Surrogate-model predictions

* anatase TiO2, Nb_Ti-Cu_i pair: surrogate HSE06 pair binding energy (Nb_Ti(+1) + Cu_i(+1) → Nb_Ti–Cu_i(+2)) -0.06 eV
* 2H-WSe2 [P63/mmc], fluorine at a selenium site next to fluorine replacing a selenium atom: ML-HSE06 binding energy for all-neutral constituents 0.97 eV
* β-Ga2O3, 1NN complex of one P atom in place of a host O atom with the B_Ga substitutional defect: estimated HSE06 binding energy (positive if they attract) (B_Ga(0) + P_O(-1) → B_Ga–P_O(-1)) 0.69 eV
* rock-salt MgO, Na on Mg's site next to Sn on Mg's site: ML-HSE06 binding energy (positive if they attract) (Na_Mg(-1) + Sn_Mg(+2) → Na_Mg–Sn_Mg(+1)) 0.89 eV
* α-Al2O3, Be_Al-C_Al complex: ML-predicted HSE06 pair binding energy at total charge -4 -0.68 eV
* diamond cubic Si, interstitial Cl atom neighboring an interstitial vanadium atom: ML-estimated HSE E_bind (Fermi level at the conduction band minimum, isolated defects minus complex) 1.41 eV
* ferroelectric orthorhombic HfO2, Ag_Hf substitutional defect and Ti substituting for Hf on neighbouring sites: ML-estimated HSE06 reaction energy gain for Ag_Hf(0) + Ti_Hf(0) → Ag_Hf–Ti_Hf(0) 0.37 eV
* α-quartz SiO2, C_O substitution paired with Fe substituting for Si: ML-estimated HSE06 binding energy (attraction positive) for C_O(+2) + Fe_Si(+1) → C_O–Fe_Si(+3) 2.83 eV